Estimates from a network trained on simulations for real and hypothetical materials (not calculations).

ML-r²SCAN predicts that a film of largely disordered LuNb on a-Al₂O₃, interfacial oxygen 2 nm⁻² (remark: a learned potential made the glass; this method failed a lab check) has an effective workfunction Φ_eff of 3.36 eV.
ML-r2SCAN with HSE06 band edges predicts that a Mg₂Y/aluminum nitride (0001) stack (remark: this method failed a lab check) has an n-type Schottky barrier height of 2.59 eV.
ML-r²SCAN gives a-Ni–Zr–Ti–Ta (51 at.% Ni, 28 at.% Zr, 12 at.% Ti and 9 at.% Ta) (remark: a learned potential made the glass; the modulus is about 15% above a fully relaxed glass's) an E-modulus of 100 GPa.
ML-r²SCAN predicts that orthorhombic BiMn₂O₅ (space group Pbam) has a hole effective mass m_h* of 3.9 m0.
ML-r2SCAN+rVV10 gives thallium (0001) on a thorium dioxide (110) substrate (remark: this method failed a lab check) an interface separation energy of 0.66 J m-2.
ML-HSE predicts that v(P) in tetragonal CdIn₂SnP₄ (space group I-42m) (remark: further charges may be stable) has a donor level (1+/0) above E_v of 0.87 eV.
ML-r2SCAN+rVV10 gives Tl2CaHgCl6 (space group P3) an electron band mass of 1.19 m0.
ML-r2SCAN+rVV10 predicts that monoclinic Li₄Ru₂₈C₃N (space group C2/m) has a bulk modulus B_0 of 232 GPa.
an ML model of the study of a defect (r2SCAN, against HSE06's band edges) predicts that Niᵢ in monoclinic C₆H₁₈I₆N₂Pb (space group P2₁/c) (remark: further charges may be stable) has an E_form (mid-gap Fermi level, growth conditions favoring the defect) of 1.75 eV.
an ML model of the study of a defect (r2SCAN, against HSE06's band edges) gives Cᵢ in orthorhombic BaSrSi (space group Pnma) (remark: further charges may be stable) an E_form (mid-gap Fermi level, growth conditions favoring the defect) of 1.66 eV.
ML-r²SCAN gives LiCr2N3 (space group Imm2) a plasma energy of 1.84 eV.
ML-HSE06+SOC gives the In₀.₁₈₇₅Al₀.₁₂₅Ga₀.₆₈₇₅N/Zn₀.₈₁₂₅Mg₀.₁₈₇₅O heterojunction, coherently strained to (0001)-oriented GaN (remark: this method failed a lab check) a CBO (Mg₀.₁₈₇₅Zn₀.₈₁₂₅O − In₀.₁₈₇₅Al₀.₁₂₅Ga₀.₆₈₇₅N) of 0.25 eV.
an ML model of the study of adsorption in HSE06+D4 (starting from r2SCAN+rVV10's structures) predicts that the (011) orthorhombic La₂Zn₃In₅ surface (space group Ibam) has an E_ads(H) from HSE06+D4 of -0.23 eV.
ML-r²SCAN predicts that Zr8O8TeSe7 (space group R3) has a G-modulus of 53 GPa.
ML-r2SCAN+rVV10 gives zinc (0001) on a Mg-terminated potassium magnesium fluoride (001) substrate (remark: this method failed a lab check) an interface separation energy of 0.36 J m-2.
ML-r2SCAN with HSE06 band edges gives a pentamolybdenum trisilicide/SiGe (001) stack (remark: this method failed a lab check) an n-type Schottky barrier height of 0.72 eV.
ML-r²SCAN predicts that Sb dissolved in Co at 700 K has a free energy of grain boundary segregation of -0.67 eV.
ML-HSE06+SOC predicts that the indium phosphide/Al₀.₃₁₂₅Ga₀.₆₈₇₅As₀.₁₂₅Sb₀.₈₇₅ heterojunction, coherently strained to (001)-oriented InP (remark: this method failed a lab check) has a CBO (Al₀.₃₁₂₅Ga₀.₆₈₇₅As₀.₁₂₅Sb₀.₈₇₅ − InP) of 0.65 eV.
ML-r²SCAN predicts that orthorhombic SrFe₄As₃ (space group Pnma) has a bulk modulus B_0 of 68 GPa.
ML-r2SCAN+rVV10 predicts that orthorhombic RbGa₂AlF₈ (space group Cmme) has a hole effective mass m_h* of 3.3 m0.
ML-r2SCAN+rVV10 gives monoclinic Li₂ZrTe₃ (space group P2₁/c) a hole effective mass m_h* of 0.37 m0.
ML-r²SCAN predicts that (Mo,Pm)O_x-inserted amorphous SiO₂/HfO₂ (inserted cations: 50% Mo, 50% Pm) (remark: a learned potential made the glass; this method failed a lab check; the HfO2 is largely crystalline) has a gate threshold voltage shift of -0.354 V.
ML-r²SCAN gives non-crystalline Hf₀.₄Sr₀.₃₅Zn₀.₂₅Ox (remark: a learned potential made the glass) a static relative permittivity of 15.2.
ML-r²SCAN gives the (100) tetragonal MnSe₄ surface (space group P4/mcc) a work function φ of 5.30 eV.